Estimates, from a fitted model

# ML-estimated formation enthalpy [eV/atom]; ML-estimated shear modulus [GPa]; ML-estimated modulus of elasticity [GPa]; ML-estimated bulk modulus B [gigapascals]; ML-estimated highest phonon frequency [cm⁻¹]
H₆BiC₃O₉: -1.14, 12.8, 32.2, 22.5, 3049
Ca2S: -1.64, 19.5, 48.2, 41.7, 238
NbN0.931Ge0.049: -1.13, 151, 386, 289, 597
BaYb₂F₈: -4.20, 37.3, 98, 71, 530
Rb7Pd3Cl19: -1.43, 7.5, 19.0, 14.6, 338
Fe₃N₂: -0.16, 91, 236, 194, 665
MgPt: -0.80, 60, 152, 134, 247
BaFe₄: 0.15, 29.5, 78, 68, 278
Sn2Sc2S5: -1.39, 27.6, 68, 49.7, 340
Li₂H₈Rh₆SeO₁₃: -1.10, 43.2, 110, 99, 1758
Sr(AsO2)2: -2.03, 20.9, 51, 35.4, 808
NbPdCl7: -1.14, 8.0, 20.5, 12.8, 416
CdCu₃: -0.02, 37.6, 101, 116, 225
AuI3: -0.06, 6.9, 18.5, 13.0, 183
CsMgICl₂: -2.06, 8.6, 21.7, 17.7, 345
HfBr4: -1.58, 6.7, 17.1, 11.7, 260
OBrF₃ (P2₁/c): -0.77, 6.8, 17.3, 10.9, 899
Fe₀.₉₇Bi₀.₀₃ (I4/mmm): 0.04, 73, 191, 150, 313
Eu2K4O21Si8: -3.09, 31.1, 79, 56, 1136
Rb2NaGdCl6: -2.43, 10.7, 27.0, 21.7, 265
GeCl₂: -0.91, 9.1, 22.8, 19.2, 310
Ca₇MoN₈Si: -1.18, 52, 132, 102, 997
CeGeO₄: -2.84, 64, 175, 171, 760
Er2Ge9Ir2Rh12: -0.68, 77, 204, 195, 315
Ba2Ga12In3N17Sr: -0.65, 77, 191, 145, 741
Na₀.₉₇Ag₀.₀₃F (Fm-3m): -2.89, 28.1, 68, 47.2, 270
Ca₃Fe₂O₆ (Pa-3): -2.61, 58, 152, 143, 673
Lu₄CO₄ (Cmc2₁): -3.09, 77, 196, 143, 708
KTbF4 (P31): -4.00, 26.4, 66, 57, 426
Rb₈PbW₃O₁₄: -2.14, 13.0, 33.6, 30.9, 904
Ti₃Ni₂ (P4/mmm): -0.31, 56, 152, 149, 317
CdPd₃: -0.29, 43.4, 124, 152, 203